Crystal & Method & Remark & Result \\
\hline
film of amorphous indium oxide on gallium phosphide & ML-r2SCAN with hybrid band edges & a learned potential made the glass; this method failed a lab check & conduction-band edge of In$_2$O$_3$ above that of GaP -1.77 eV \\
film of amorphous B$_{0.8}$Si$_{0.2}$O$_{1.6}$ on 4H-SiC & ML-r2SCAN with hybrid band edges & a learned potential made the glass; this method failed a lab check & conduction-band edge of B$_{0.8}$Si$_{0.2}$O$_{1.6}$ above that of 4H-SiC 3.73 eV \\
film of amorphous MgN$_{0.1}$O$_{0.86}$ on SiGe & ML-r2SCAN with hybrid band edges & a learned potential made the glass; this method failed a lab check & conduction-band edge of Mg$_1$O$_{0.86}$N$_{0.1}$ above that of SiGe 1.23 eV \\
film of amorphous Ge$_{0.1}$Ti$_{0.9}$O$_2$ on 1L-MoS$_2$ & ML-r2SCAN with hybrid band edges & a learned potential made the glass; this method failed a lab check & conduction-band edge of Ti$_{0.9}$Ge$_{0.1}$O$_2$ above that of MoS$_2$ 0.52 eV \\